These calculated values have been blurred a little, so none is exact.

The approximate r²SCAN (VASP, relaxed, k points: 4, spin orbit: False) value of the electron barrier height shift for In for Si in plane 4 (site 1, with 4 Si as neighbours) at a contact of amorphous Pt0.50Si0.50 on Si, sample 3 is about -0.01 eV.
Within approximate HSE06+SOC, the electron barrier height shift for Si-site selenium within amorphous Ti0.50(Si,Ge)0.50 contacting Si0.5Ge0.5 (site 37 of wide sample 9, neighbouring atoms: 6 Ti, 1 Si) comes to 0.1 eV.
The electron barrier height shift obtained with approximate r²SCAN (Ansatz, unrelaxed) for substitutional As on Si site 1 (2 Ge and 2 Si neighbors) in layer 4 of the a-Ti0.62(Si,Ge)0.38/Si0.5Ge0.5 interface (sample 1) is about -0.97 eV.
The entry for the Sn-doped a-Ti0.33(Si,Ge)0.67/Si0.5Ge0.5 contact (sample 2, dopant on Ge site 3 in plane 1, next to 1 Ti, 2 Ge and 1 Si) records the approximate HSE06 (VASP, unrelaxed) electron barrier height shift as 0.04 eV.
This section concerns P for Si in plane 5 (site 8, with 4 Si as neighbours) at a contact of amorphous Ti0.50Si0.50 on Si, wide sample 1, whose electron barrier height shift in approximate HSE06+SOC is about -0.48 eV.
Result for substitutional Sb on Ge site 3 of plane 1, with 2 Ge and 2 Si nearest neighbors, in sample 7 of an amorphous Ti0.50(Si,Ge)0.50 contact to Si0.5Ge0.5, approximate r²SCAN (VASP, relaxed) level, electron barrier height shift: about -0.26 eV.
For As for Ge in the film (site 5, with 5 Ti, 1 Ge and 1 Si as neighbours) at a contact of amorphous Ti0.33(Si,Ge)0.67 on Si0.5Ge0.5, sample 2, the electron barrier height shift expected from approximate r²SCAN (Ansatz, unrelaxed) is -0.09 eV.
In the approximate r²SCAN (VASP, relaxed) description of S for Ge in plane 1 (site 3, with 1 Ti and 3 Ge as neighbours) at a contact of amorphous Ti0.50Ge0.50 on Ge, sample 3, the electron barrier height shift is -0.4 eV.
Note on In substituting for Si in plane 3 (site 1, 4 Si neighbors) at the a-Ti0.62Si0.38/Si interface, sample 1: electron barrier height shift with approximate r²SCAN (VASP, relaxed, spin orbit: False) is about 0.33 eV.
